A fitted model's guesses.

[ML-HSE06 + spin-orbit coupling] interface of Hg0.125Mg0.875S0.9375Te0.0625 with AlGaAs (Al fraction 0.5625), pseudomorphic on InP(001) (remark: this method failed a lab check): conduction band offset ΔEc (positive if lower in Hg0.125Mg0.875S0.9375Te0.0625) = 0.2 eV
[ML-HSE06 + spin-orbit coupling] interface of InAlP (In fraction 0.25) with HgCdS (Hg fraction 0.1875), pseudomorphic on AlAs0.375P0.625(001) (remark: this method failed a lab check): conduction band offset ΔEc (positive if lower in In0.25Al0.75P) = -0.9 eV
[ML-HSE06 + spin-orbit coupling] In0.25Al0.375Ga0.375As/In0.4375Al0.5625As0.75P0.25 on In0.25Ga0.75As(001) (remark: this method failed a lab check): conduction band offset ΔEc (positive if lower in In0.25Al0.375Ga0.375As) = 0.2 eV
[ML-HSE06 + spin-orbit coupling] In0.3125Ga0.6875As0.4375P0.5625/In0.4375Ga0.5625P on GaAs(001) (remark: this method failed a lab check): conduction band offset ΔEc (positive if lower in In0.3125Ga0.6875As0.4375P0.5625) = 0.2 eV
[ML-HSE06 + spin-orbit coupling] interface of InGaAs (In fraction 0.75) with In0.1875Al0.75Ga0.0625As0.6875Sb0.3125, pseudomorphic on Sn(110) (remark: this method failed a lab check): conduction band offset ΔEc (positive if lower in In0.75Ga0.25As) = 1.0 eV
[ML-HSE06 + spin-orbit coupling] In0.4375Ga0.5625As0.3125P0.6875/GaP0.6875Sb0.3125 on GaAs(001) (remark: this method failed a lab check): conduction band offset ΔEc (positive if lower in In0.4375Ga0.5625As0.3125P0.6875) = 0.3 eV
[ML-HSE06 + spin-orbit coupling] interface of In0.75Al0.25As0.375Sb0.625 with InGaAs (In fraction 0.375), pseudomorphic on In0.375Ga0.625Sb(110) (remark: this method failed a lab check): conduction band offset ΔEc (positive if lower in In0.75Al0.25As0.375Sb0.625) = -0.9 eV
[ML-HSE06 + spin-orbit coupling] GaAs/In0.75Ga0.25As0.1875P0.8125 on In0.375Al0.625As(001) (remark: this method failed a lab check): conduction band offset ΔEc (positive if lower in GaAs) = 0.0 eV
[ML-HSE06 + spin-orbit coupling] Al0.6875Ga0.3125As0.1875Sb0.8125/In0.375Al0.625As on GaP0.375Sb0.625(001) (remark: this method failed a lab check): conduction band offset ΔEc (positive if lower in Al0.6875Ga0.3125As0.1875Sb0.8125) = -0.3 eV
[ML-HSE06 + spin-orbit coupling] interface of Zn0.25Mg0.75S0.4375Te0.5625 with GaSb, pseudomorphic on InAs(110) (remark: this method failed a lab check): conduction band offset ΔEc (positive if lower in Zn0.25Mg0.75S0.4375Te0.5625) = -0.2 eV
[ML-HSE06 + spin-orbit coupling] interface of HgMgS (Hg fraction 0.5) with Si, pseudomorphic on Ge(001) (remark: this method failed a lab check): conduction band offset ΔEc (positive if lower in Hg0.5Mg0.5S) = 0.0 eV
[ML-HSE06 + spin-orbit coupling] interface of GaAs0.75P0.1875Sb0.0625 with InAlAs (In fraction 0.3125), pseudomorphic on InP0.5625Sb0.4375(110) (remark: this method failed a lab check): conduction band offset ΔEc (positive if lower in GaAs0.75P0.1875Sb0.0625) = 0.7 eV